Wherever a method is named below, the value is a machine-learned estimate of what it would give, not a calculation or measurement. Some random noise has been added.

For ScB₂ on SiGe(100) with an extra Sc atom between lattice sites at the interface (remark: an idealized interface), the minimum segregation energy (interface minus semiconductor interior, at the most favourable site) expected from ML-r²SCAN is about -1.4 eV.
The entry for an interface between YCu₅ and Si(110) containing Sb on a host lattice site (remark: an idealized interface) records the ML-r²SCAN interface segregation energy as -1.1 eV.
In the ML-r²SCAN description of a single Sc interstitial located at the Ge(110)/VGe₂ boundary (remark: an idealized interface), the segregation energy (dopant energy at the best interface site minus that inside the semiconductor) is -2.78 eV.
What does ML-r²SCAN give for the segregation energy (minimum dopant energy over interface sites minus its energy within the semiconductor) of Rh₂Si on Si(111) with an interstitial N atom at the interface (remark: an idealized interface)? -1.9 eV.
For the solute segregation energy (energy with the dopant at its preferred interface site less that with it in the semiconductor) of an interface between LaCu₂ and Si(100) containing the C interstitial (remark: an idealized interface), ML-r²SCAN yields -3.6 eV.
The short answer is that the ML-r²SCAN segregation energy (negative when the best interface site is more stable than a site inside the semiconductor) for one In atom in place of a host Ge atom sitting between the TiZrO₄ film and the Ge(100) surface (remark: an idealized interface; a learned potential made the glass) is -0.6 eV.
The table lists the ML-r²SCAN minimum segregation energy (interface minus semiconductor interior, at the most favourable site) for vanadium at an interstitial site at the interface that Si(100) forms with AuSn (remark: an idealized interface) as about -1.2 eV.
Here the segregation energy (minimum dopant energy over interface sites minus its energy within the semiconductor) for HfO₂ on Ge(100) with an extra Ni atom between lattice sites at the interface (remark: an idealized interface; a learned potential made the glass) is given by ML-r²SCAN as -0.42 eV.
ML-r²SCAN | F at an interstitial site at the interface of Ge(111) with an overlayer of YIn₃ (relaxed from COD 1539399) (remark: an idealized interface) | dopant segregation energy (positive if the dopant prefers the semiconductor interior to every interface site) | -2.89 eV
The table lists the ML-r²SCAN segregation energy per atom (most stable interface position minus a position inside the semiconductor) for the Ti_i defect at the interface of SiGe(100) with an overlayer of VRh₃ (remark: an idealized interface) as about -3.2 eV.
For the Sc_i defect placed at the PrYO₃-on-Ge(100) interface (remark: an idealized interface; a learned potential made the glass), the solute segregation energy (energy with the dopant at its preferred interface site less that with it in the semiconductor) expected from ML-r²SCAN is -4.12 eV.
Turning to an interface between HfO₁.₂₂N₀.₅₂ and SiGe(100) containing the Ni interstitial (remark: an idealized interface; a learned potential made the glass), the ML-r²SCAN energy of segregation (dopant at the optimal interface site minus dopant in the semiconductor) amounts to about -0.7 eV.
The ML-r²SCAN functional places the interface segregation energy (referenced to the dopant inside the semiconductor, negative if the best interface site attracts it) for a single Bi atom replacing Si at the interface of SiGe(100) with an overlayer of Y₂O₃ (remark: an idealized interface; a learned potential made the glass) at about -1.6 eV.
